tetragonal Y2IrPtC (space group P4/mmm) by ML-DFT (r2SCAN) → free-carrier plasma frequency 5.2 eV
CrPd14Al (space group P4/mmm) by ML-DFT (r2SCAN) → free-carrier plasma frequency 4.3 eV
La9Sn2PbN3 (space group Cm) by ML-r2SCAN+rVV10 → free-carrier plasma frequency 1.7 eV
cubic Co21Zn2C6 (space group Fm-3m) by ML-DFT (r2SCAN) → free-carrier plasma frequency 2.3 eV
hexagonal lanthanum trialuminide (space group P63/mmc) by ML-r2SCAN, from the Fermi surface → directionally averaged Drude plasma energy 3.6 eV
monoclinic Nb2AlIn3Pd15 (space group Cm) by ML-DFT (r2SCAN) → free-carrier plasma frequency 2.7 eV
orthorhombic Ir2ZnSi (space group Cmcm) by ML-DFT (r2SCAN) → free-carrier plasma frequency 5.4 eV
orthorhombic Ge2Bi2MoPd2Au4 (space group I212121) by ML-DFT (r2SCAN) → free-carrier plasma frequency 3.1 eV
Nd4TeSe2S (space group P2/m) by ML-DFT (r2SCAN) → free-carrier plasma frequency 3.4 eV
LaSi (space group Pnma) by ML-DFT (r2SCAN) → free-carrier plasma frequency 2.8 eV
orthorhombic Ni5AlP2 (space group Immm) by ML-DFT (r2SCAN) → free-carrier plasma frequency 4.1 eV
monoclinic NbTe6PtAu (space group C2/m) by ML-r2SCAN+rVV10 → free-carrier plasma frequency 1.8 eV
LaPtAu (space group Pmma) by ML-r2SCAN+rVV10 → free-carrier plasma frequency 3.5 eV
Ba2ZnGaCu7C3 (space group C2/c) by ML-DFT (r2SCAN) → free-carrier plasma frequency 3.0 eV
rhombohedral HfTh4VIrPt (space group R-3m) by ML-DFT (r2SCAN) → free-carrier plasma frequency 3.0 eV
hexagonal CaAu3Ga2 (space group P63/mmc) by ML-DFT (r2SCAN) → free-carrier plasma frequency 5.9 eV
tetragonal ZnNi2AgN (space group P4/mmm) by ML-DFT (r2SCAN) → free-carrier plasma frequency 3.3 eV
tetragonal Sr2PdPt4Ga3 (space group P-4m2) by ML-DFT (r2SCAN) → free-carrier plasma frequency 3.8 eV
Mg3Mn5Co2Cu6 (space group Fm-3m) by ML-DFT (r2SCAN) → free-carrier plasma frequency 3.6 eV
trigonal C29H4 (space group P-3m1) by ML-r2SCAN, from the Fermi surface → directionally averaged Drude plasma energy 3.3 eV
CoNi2Zn (space group P-6m2) by ML-DFT (r2SCAN) → free-carrier plasma frequency 6.2 eV
tetragonal Gd5Pd2Sb (space group I4/mcm) by ML-DFT (r2SCAN) → free-carrier plasma frequency 2.0 eV
orthorhombic Rb6Au2Se (space group Immm) by ML-r2SCAN+rVV10 → free-carrier plasma frequency 1.6 eV
hexagonal CaPtSb (space group P-6m2) by ML-DFT (r2SCAN) → free-carrier plasma frequency 5.1 eV